- trigonal IrLa2Mg4Zn3 [P-31m, No. 162]: ML-r²SCAN elastic constant (C13) 37 GPa